Task: estimate the ML-r²SCAN+U result for Nd$_2$Mn$_2$O$_7$ [Fd$\bar{3}$m] (temp. 300 K).
Answer: phonon thermal conductivity κ$_{ph}$ in grains of size 100 nm 3.19 W/(m K)

Task: estimate the ML-r²SCAN+rVV10 result for NbS$_2$Cl$_2$ [P$\bar{1}$] (temp. 300 K).
Answer: phonon thermal conductivity κ$_{ph}$ in grains of size 100 nm 4.27 W/(m K)

Q: What does ML-DFT-r2SCAN give for RbNaCdO2 [C2/c] (at 300 K)?
A: The phonon thermal conductivity κ$_{ph}$ in grains of size 100 nm is 1.20 W/(m K).

Q: What does ML-r²SCAN+rVV10 give for Hg(NH$_2$)Br [Pmma] (temp. 300 K)?
A: The phonon thermal conductivity κ$_{ph}$ in grains of size 100 nm is 1.32 W/(m K).

Q: What does ML-r²SCAN+rVV10 give for SrAgP [P6$_3$/mmc] (temp. 300 K)?
A: The phonon thermal conductivity κ$_{ph}$ in grains of size 100 nm is 3.01 W/(m K).

Task: estimate the ML-DFT-r2SCAN result for LiUO2(GaO3) [P21/c] (at 300 K).
Answer: phonon thermal conductivity κ$_{ph}$ in grains of size 100 nm 2.66 W/(m K)

Q: What does ML-DFT-r2SCAN give for La$_6$Al$_2$Co$_2$Te$_7$S$_7$ [C222] (temp. 300 K)?
A: The phonon thermal conductivity κ$_{ph}$ in grains of size 100 nm is 1.14 W/(m K).

Q: What does ML-r²SCAN+U give for NiScF$_5$ [C2/c] (temp. 300 K)?
A: The phonon thermal conductivity κ$_{ph}$ in grains of size 100 nm is 3.26 W/(m K).